About these data: all values are estimated by a machine-learned model of the named method and are neither calculated nor measured. Some random noise has been added.

The short answer is that the surrogate r²SCAN+rVV10 relaxed film-substrate work of separation for a layer of Cu(111) on a substrate of In2O3(0001) (corundum type) with 1.3e15 atoms/cm² of F sandwiched between them (remark: this method failed a lab check: a work of adhesion's change between two substrates) is 0.9 J m⁻².
Surrogate hybrid DFT (HSE06) predicts the binding energy (positive if they attract) (between neutral defects) for the Co-vacancy pair (CoN–VSi) in sinoite (disilicon dinitride oxide) to be 6.5 eV.
The surrogate hybrid DFT (HSE06) result for the E_bind (neutral pair from neutral constituents, energy cost of separating the pair) of the complex formed by a H substitutional on Ge and a Mg substitutional on Ge in zinc-blende SiGe (alloy with ordered site occupancy) is 1.7 eV.
Result for one Ru atom in an interstitial position in the interfacial region of NiZn/Si(100) (remark: an idealized interface), surrogate DFT (r2SCAN) level, bulk-to-interface transfer energy (dopant energy at the best interface site minus that in the semiconductor): about -2.71 eV.
For Nb3Ge on Ge(110) with the Sc interstitial at the interface (remark: an idealized interface), surrogate DFT (r2SCAN) gives the minimum segregation energy (interface minus semiconductor interior, at the most favourable site) as -2.6 eV.
Within surrogate DFT (r2SCAN), the interfacial segregation energy (energy at the preferred interface site, taking the semiconductor interior as zero) for the CoSi/Ge(111) interface with a substitutional Al atom (remark: an idealized interface) comes to -0.9 eV.
We report the surrogate hybrid DFT (HSE06) neutral-interstitial binding energy for the defect in diamond-cubic germanium made by adding an extra Cr atom between lattice sites to the vacancy-centred Sn3V cluster as 2.1 eV.
If surrogate hybrid DFT (HSE06) is used for the Y–In complex (Y_Ge–In_Si) in zinc-blende Si0.5Ge0.5 (F-43m, an ordered alloy), the resulting binding energy Eb (energy cost of separating the pair) for neutral defects is about 0.8 eV.
The table lists the surrogate DFT (r2SCAN) segregation energy (energy change on moving the dopant from inside the semiconductor to its most stable interface site) for Mg at a site normally held by Si at the plane of contact between Pd2Si and SiGe(110) (remark: an idealized interface) as -2.3 eV.
With surrogate hybrid DFT (HSE06), the binding energy of the complex for neutral pair from neutral constituents (positive means attraction) for Sc on Si's site next to interstitial S in zinc-blende SiGe (F-43m, an ordered alloy) is 1.9 eV.
Our surrogate hybrid DFT (HSE06) estimate of the binding energy Eb (neutral pair from neutral constituents, energy released on pairing) for the complex formed by manganese incorporated on the hafnium sublattice and a native oxygen interstitial in ordered Hf0.5Zr0.5O2 (Pc, chemically ordered alloy) is 1.4 eV.
The binding energy (positive if they attract) (between neutral defects) obtained with surrogate hybrid DFT (HSE06) for the Li interstitial complexed with H on the O site in MgO is 2.5 eV.
Evaluating the segregation energy (negative when the best interface site is more stable than a site inside the semiconductor) for an interface between NbN and Si(100) containing the Sb_Si substitutional defect (remark: an idealized interface) with surrogate DFT (r2SCAN) gives -0.95 eV.
